ML estimates for known or invented materials (not first-principles results)

1. tetragonal Ta$_2$CrS$_6$ [No. 113]: ML-rev-vdW-DF2 estimated bandgap 0.00 eV